{"formula": "tetragonal MnAl2CoNiSn2Pt", "sg": "#123", "xc": "ML-r2SCAN", "dielectric loss factor ε″ at 633 nm wavelength": 17.7}
{"formula": "orthorhombic ScZn2Mg", "sg": "#40", "xc": "ML-r2SCAN", "dielectric loss factor ε″ at 633 nm wavelength": 16.8}